Predictions of a model fitted to DFT for known or invented materials (not calculations).

| formula | space group | theory | elastic modulus c$_{12}$ [GPa] |
|---|---|---|---|
| Al$_3$EuMg$_2$O$_7$ | Pmmm | ML-r2SCAN | 98 |